Estimated by a model fitted to DFT

Calculations on the complex formed by substitutional rhenium on the hafnium site and substitutional zirconium on the hafnium site in m-HfO$_{2}$ with ML-estimated HSE06 hybrid DFT (remark: shallow levels aren't counted) yield a transition level above valence band (0/-1) of 4.83 eV.
Calculations on Ge on C's site next to interstitial Cr in 4H-SiC in P63mc with ML-HSE06 hybrid DFT (remark: shallow levels aren't counted) yield a transition level above valence band (0/-1) of 3.07 eV.
Calculations on the complex formed by substitutional phosphorus on the gallium site and substitutional zirconium on the gallium site in β-Ga$_{2}$O$_{3}$ in #12 with surrogate HSE06 hybrid DFT (remark: shallow levels aren't counted) yield a transition level above valence band (+3/+1) of 3.23 eV.
With estimated HSE06 hybrid DFT, we obtain for the complex formed by substitutional indium on the scandium site and the manganese interstitial in C-type Sc$_{2}$O$_{3}$ (remark: shallow levels aren't counted) a transition level above valence band (+3/+2) of 1.84 eV.
With ML-estimated HSE06 hybrid DFT, we obtain for Na on In's site next to Si on In's site in bixbyite In2O3 in Ia-3 (remark: shallow levels aren't counted) a transition level above valence band (+2/+1) of 0.17 eV.
Calculations on the complex formed by substitutional lanthanum on the titanium site and substitutional tantalum on the titanium site in tetragonal SrTiO$_{3}$ with estimated HSE06 hybrid DFT (remark: shallow levels aren't counted) yield a transition level above valence band (+1/0) of 0.6 eV.
With ML-HSE06 hybrid DFT, we obtain for the complex formed by a substitutional calcium dopant and a substitutional oxygen dopant in C in #227 (remark: shallow levels aren't counted) a transition level above valence band (+1/0) of 1.43 eV.
Calculations on the complex formed by the nickel interstitial and the nickel interstitial in zincblende GaAs in #216 with estimated HSE06 hybrid DFT (remark: shallow levels aren't counted) yield a transition level above valence band (+1/0) of 0.21 eV.
Calculations on the complex formed by substitutional sodium on the tungsten site and substitutional sulfur on the selenium site in 2H-WSe$_{2}$ with estimated HSE06 hybrid DFT (remark: shallow levels aren't counted) yield a transition level above valence band (0/-1) of 0.3 eV.
Calculations on the complex formed by substitutional chlorine on the sulfur site and substitutional lanthanum on the molybdenum site in 2H-MoS$_{2}$ with ML-estimated HSE06 hybrid DFT (remark: shallow levels aren't counted) yield a transition level above valence band (0/-1) of 1.37 eV.
Calculations on the complex formed by substitutional lithium on the silicon site and the fluorine interstitial in alpha-quartz SiO$_{2}$ in #154 with ML-HSE06 hybrid DFT (remark: shallow levels aren't counted) yield a transition level above valence band (-3/-4) of 5.18 eV.
With ML-estimated HSE06 hybrid DFT, we obtain for the complex formed by substitutional silver on the boron site and substitutional indium on the boron site in cubic BAs in #216 (remark: shallow levels aren't counted) a transition level above valence band (-1/-2) of 1.36 eV.
Calculations on the complex formed by substitutional carbon on the silicon site and substitutional rhenium on the silicon site in zincblende SiGe in #216 (ordered arrangement of the alloy atoms) with ML-predicted HSE06 hybrid DFT (remark: shallow levels aren't counted) yield a transition level above valence band (+1/0) of 0.57 eV.
With ML-estimated HSE06 hybrid DFT, we obtain for the complex formed by substitutional selenium on the nitrogen site and the sodium interstitial in BN in #216 (remark: shallow levels aren't counted) a transition level above valence band (+1/0) of 5.05 eV.
With ML-HSE06 hybrid DFT, we obtain for the complex formed by substitutional lutetium on the zirconium site and an oxygen self-interstitial in m-ZrO$_{2}$ (remark: shallow levels aren't counted) a transition level above valence band (+1/-1) of 1.23 eV.
Calculations on In on Zn's site next to Re on Zn's site in zinc-blende ZnSe in F-43m with estimated HSE06 hybrid DFT (remark: shallow levels aren't counted) yield a transition level above valence band (+1/0) of 2.01 eV.
Calculations on a germanium divacancy in alpha-quartz GeO$_{2}$ in #152 with surrogate HSE06 hybrid DFT (remark: shallow levels aren't counted) yield a transition level above valence band (-2/-4) of 4.69 eV.
With ML-HSE06 hybrid DFT, we obtain for the complex formed by a substitutional carbon dopant and a substitutional platinum dopant in diamond-cubic Ge in #227 (remark: shallow levels aren't counted) a transition level above valence band (0/-1) of 0.49 eV.
With ML-HSE06 hybrid DFT, we obtain for the complex formed by substitutional hafnium on the aluminum site and substitutional niobium on the aluminum site in θ-Al$_{2}$O$_{3}$ in #12 (remark: shallow levels aren't counted) a transition level above valence band (-1/-2) of 6.5 eV.
Calculations on the complex formed by a missing oxygen atom and the iron interstitial in HfZrO$_{4}$ in #7 (ordered arrangement of the alloy atoms) with ML-estimated HSE06 hybrid DFT (remark: shallow levels aren't counted) yield a transition level above valence band (+5/+4) of 1.37 eV.
Calculations on Ca on Ga's site next to a vacancy of Ga in CuAu-I ordered InGaAs2 in P-4m2 (an ordered alloy) with ML-predicted HSE06 hybrid DFT (remark: shallow levels aren't counted) yield a transition level above valence band (0/-1) of 0.07 eV.
With ML-estimated HSE06 hybrid DFT, we obtain for the complex formed by substitutional fluorine on the oxygen site and the manganese interstitial in hexagonal La$_{2}$O$_{3}$ in #164 (remark: shallow levels aren't counted) a transition level above valence band (+2/+1) of 3.31 eV.
With ML-predicted HSE06 hybrid DFT, we obtain for the complex formed by substitutional boron on the cerium site and substitutional yttrium on the cerium site in fluorite CeO$_{2}$ (remark: shallow levels aren't counted) a transition level above valence band (+1/0) of 0.87 eV.
With surrogate HSE06 hybrid DFT, we obtain for the complex formed by a substitutional gold dopant and a substitutional niobium dopant in diamond cubic Si (remark: shallow levels aren't counted) a transition level above valence band (+1/0) of 0.23 eV.